# Neural-network predictions for materials that may not exist (not first-principles results)

Formula, Space group, Case, Theory, Remark, Result
PbCa(SeO3)2, P-1, -, ML-HSE, -, ε_∞ 3.44
ScAl2N3, Pnma, N on Al's site, ML-r2SCAN with HSE06 band edges, further charges may be stable, (0/−1) CTL above the VBM 2.27 eV